Surrogate-model predictions for real and hypothetical materials:

MgS0.8125Se0.0625Te0.125/Zn0.125Mg0.875S0.0625Se0.9375 on InP(001) | ML-HSE06 with spin–orbit coupling (remark: this method failed a lab check) | conduction band discontinuity ΔE<sub>c</sub> (positive if higher in Zn<sub>0.125</sub>Mg<sub>0.875</sub>S<sub>0.0625</sub>Se<sub>0.9375</sub>): -0.22 eV
Mg<sub>2</sub>NF [I4<sub>1</sub>/amd, #141], O substituting for N | ML-HSE06 (remark: further charges may be stable) | (1+/0) donor level above the valence band: 3.61 eV
CaY<sub>8</sub>Sc<sub>7</sub>C<sub>14</sub>O<sub>2</sub> [Pm, #6], Sc_Y–Y_Sc double antisite, charge: 0 | ML-r2SCAN | site-exchange energy for two neighboring atoms: -0.11 eV
interface of GeSn (Sn fraction 0.125) with InAlP (In fraction 0.625), (001) orientation, at the in-plane lattice constant of Si | ML-HSE06 with spin–orbit coupling (remark: this method failed a lab check) | conduction band discontinuity ΔE<sub>c</sub> (positive if higher in In<sub>0.625</sub>Al<sub>0.375</sub>P): 0.16 eV
Mg<sub>2</sub>Si(111) on a SnSb<sub>2</sub>Te<sub>4</sub>(0001) substrate | ML-r2SCAN+rVV10 with HSE06 band edges | valence band discontinuity ΔE<sub>v</sub> (positive if higher in Mg<sub>2</sub>Si): 0.38 eV
Ce(001) on B-ended TiB2(0001) (aluminium diboride structure) | ML-r2SCAN+rVV10 (remark: this method failed a lab check) | W<sub>sep</sub>: 5.09 J/m²
MgLa in contact with diamond(100) | ML-r2SCAN with HSE06 band edges (remark: this method failed a lab check) | n-SBH: 4.44 eV
LaMgAgIn [R3, #146] | ML-r2SCAN | estimated band-gap energy: 0.00 eV
Sr<sub>15</sub>In<sub>2</sub>Ga<sub>3</sub>P<sub>15</sub> [Pnma, #62] | ML-r2SCAN and r2SCAN+rVV10 | ε<sub>∞</sub>: 7.79
IrMg/a-SiO<sub>2</sub> interface | ML-r2SCAN (remark: a learned potential made the glass; this method failed a lab check) | metal gate effective work function: 3.34 eV
GeNb3Te6 [Pnma] | ML-PBEsol | bulk elastic modulus: 38.5 GPa
monolayer PtS<sub>2</sub>/Bi(0001) | ML-r2SCAN+rVV10 with HSE06 band edges (remark: this method failed a lab check) | n-SBH: 0.48 eV
Cu<sub>3</sub>AsS<sub>4</sub>(010) grown on Pa(110) | ML-r2SCAN+rVV10 (remark: this method failed a lab check) | W<sub>sep</sub>: 3.60 J/m²
InHS2 [Cc], (310) surface | ML-r2SCAN | surface energy per unit area: 0.28 J/m²
MgRh<sub>3</sub>Ge<sub>2</sub> [Imma, #74], Rh_Ge–Ge_Rh double antisite, charge: 0 | ML-r2SCAN | site-exchange energy for two neighboring atoms: 2.46 eV
BaZr0.75Hf0.25O3/Sr0.5Pb0.5HfO3 on GdScO3(001) | an ML model of a dielectric-dependent hybrid with spin–orbit coupling (remark: this method failed a lab check) | conduction band discontinuity ΔE<sub>c</sub> (positive if higher in Sr<sub>0.5</sub>Pb<sub>0.5</sub>HfO<sub>3</sub>): -0.07 eV